# Predictions of a model fitted to DFT for known or invented materials (not calculations)

Task: estimate the ML-DFT (r2SCAN) result for a (100)-oriented surface of Ni₃Ti (Pnma).
Answer: work function 4.46 eV

Task: estimate the ML-r2SCAN+rVV10 result for the (01-12) surface of Ti5Ga2C3 (R-3m).
Answer: work function 3.99 eV

Q: What does ML-DFT (r2SCAN) give for a (110)-oriented surface of Li₂TiIn (Fm3̄m)?
A: The work function is 3.68 eV.

Task: estimate the ML-DFT (r2SCAN) result for a (101̄1)-oriented surface of ScTa₂TiV₃B₁₁ (P6/mmm).
Answer: work function 4.19 eV